Properties predicted by machine learning (not calculations)

ML-r2SCAN on a learned potential's paths predicts that vacancy-mediated Zr self-diffusion in ZrCa6S8 (Fm-3m) (ion charge: 2, path: the easiest) has a migration barrier of 2.40 eV.